A fitted model's guesses for known or invented materials (not first-principles results).

ML-r2SCAN predicts that hexagonal ZnZr$_6$Sb$_2$ (space group P-62m) has an ε$_2$ at 5 eV excluding the intraband (Drude) term of 9.2.
ML-r2SCAN gives Ca3Fe2Si6Ni4Rh3 (space group F-43m) an ε$_2$ at 5 eV excluding the intraband (Drude) term of 7.01.